Rough figures, taken from calculations and perturbed at random

We ran approximate HSE06 on a single Cd vacancy immediately neighbouring Ag on the Cd sublattice in zinc-blende CdTe (F-43m) (remark: Ag_Cd–v_Cd(-3) is lower with its parts further apart; Ag_Cd–v_Cd can rearrange into a lower defect) and found that its binding energy (positive if they attract) (Ag_Cd(-1) + v_Cd(-2) → Ag_Cd–v_Cd(-3)) is -0.78 eV.
When the nearest-neighbour configuration of a single Sr atom replacing Hf and a single Li interstitial in monoclinic HfO2 (P21/c) is calculated with approximate HSE06 (remark: the host may rearrange around Sr_Hf–Li_i(+1); the host may rearrange around Sr_Hf(0)), the binding energy of the complex formed via Sr_Hf(0) + Li_i(+1) → Sr_Hf–Li_i(+1) is 0.52 eV.
When P on Si's site next to interstitial Si in silicon is calculated with approximate HSE06 (remark: P_Si–Si_i(0) has rearranged away from the named sites), the binding energy (positive if they attract) (between neutral defects) is 1.18 eV.
We ran approximate HSE06 on a nearest-neighbor pair of N on the Te site and Al replacing a Zn atom in sphalerite ZnTe and found that its binding energy of the neutral pair is 3.02 eV.
When the Ga_Zn-Li_Zn pair in wurtzite ZnO is calculated with approximate HSE06 (remark: Li_Zn probably holds its hole too weakly here), the binding energy at E_F = the conduction band's bottom is 0.45 eV.
We ran approximate HSE06 on an oxygen atom occupying a nitrogen site next to oxygen replacing a nitrogen atom in wurtzite GaN and found that its binding energy when E_F lies at the conduction band's bottom is -0.41 eV.
We ran approximate HSE06 on substitutional Sn on the C site in the first coordination shell of As at a site normally held by C in cubic diamond (C) (remark: As_C–Sn_C(+1) may not be converged) and found that its binding energy (positive if they attract) (As_C(+1) + Sn_C(0) → As_C–Sn_C(+1)) is -2.52 eV.
When a nearest-neighbor pair of La replacing a Zr atom and Hf replacing a Zr atom in monoclinic ZrO2 is calculated with approximate HSE06, the binding energy (attraction positive) for Hf_Zr(0) + La_Zr(-1) → Hf_Zr–La_Zr(-1) is -0.15 eV.
We ran approximate HSE06 on the B_Si substitutional defect directly beside one Mg atom in place of a host Si atom in low quartz (SiO2) and found that its binding energy (positive if they attract) (B_Si(-1) + Mg_Si(-1) → B_Si–Mg_Si(-2)) is 0.28 eV.
We ran approximate HSE06 on a N atom occupying an O site beside Mg substituting for Al in rhombohedral LaAlO3 (R-3c) and found that its binding energy (attraction positive) for Mg_Al(-1) + N_O(0) → Mg_Al–N_O(-1) is -0.4 eV.
We ran approximate HSE06 on interstitial Li in the first coordination shell of C at a site normally held by As in ZB GaAs and found that its binding energy (positive if they attract) (between neutral defects) is 1.29 eV.
We ran approximate HSE06 on W on Hf's site next to a vacancy of O in Hf0.5Zr0.5O2 in hafnia's polar orthorhombic form, with Hf and Zr in alternate (001) planes (remark: some electrons of W_Hf–v_O(-3) may be the host's own; some electrons of W_Hf(-3) may be the host's own) and found that its defect-pair binding energy for W_Hf(-3) + v_O(0) → W_Hf–v_O(-3) is 1.63 eV.
We ran approximate HSE06 on substitutional Zr on the Y site paired with Ca at a site normally held by Y at nearest-neighbour distance in bixbyite Y2O3 and found that its defect-pair binding energy for Ca_Y(0) + Zr_Y(+1) → Ca_Y–Zr_Y(+1) is -0.11 eV.
When the Mg_Si-O_C complex in 4H-SiC is calculated with approximate HSE06, the binding energy with the Fermi level at the valence band's top is 1.67 eV.
When the 1NN complex of Zr at a site normally held by Al with S on the N sublattice in wurtzite AlN (P63mc) is calculated with approximate HSE06, the charge-neutral pair binding energy is 1.24 eV.
When a complex of germanium substituting for lanthanum and a vacant lanthanum site in hexagonal La2O3 is calculated with approximate HSE06 (remark: some electrons of Ge_La–v_La(-6) may be the host's own; Ge_La–v_La(-6) may not be converged; Ge_La–v_La can rearrange into a lower defect; the host may rearrange around Ge_La–v_La(-6)), the binding energy (attraction positive) for Ge_La(-3) + v_La(-3) → Ge_La–v_La(-6) is -0.79 eV.